A fitted model's guesses for materials that may not exist (not simulated directly):

La2Mg12O15 (space group P-4m2) / ML-r2SCAN+U / formation energy per atom -3.04 eV/atom
Ba₅YO₆ (space group #12) / ML-r²SCAN / formation energy per atom -2.87 eV/atom
IrPdGa₂Zn (space group #11) / ML-r²SCAN / formation energy per atom -0.46 eV/atom
TmCuGa₃ (space group #107) / ML-r²SCAN / formation energy per atom -0.50 eV/atom
Mg₂Sc₂Ga₆Ag₃₀Sn₃ (space group #1) / ML-r²SCAN / formation energy per atom -0.06 eV/atom
ZrCo4Cu3Se16 (space group Cmmm) / ML-GGA-PBEsol / formation energy per atom -0.37 eV/atom
Ca₄Al₇Si₂Ni₁₅ (space group #115) / ML-r²SCAN / formation energy per atom -0.47 eV/atom
Pd3PTe2 (space group R-3m) / ML-r2SCAN+rVV10 / formation energy per atom -0.27 eV/atom